Crystal & Symmetry & System & Functional & Result \\
\hline
VWPb$_2$O$_6$ & P2$_1$/m & - & ML-r2SCAN+U & gap slope with pressure -25 meV/GPa \\
AuSr$_2$F$_7$ & P2$_1$/c & (102)-oriented surface & ML-r2SCAN & predicted gap at face 2.23 eV \\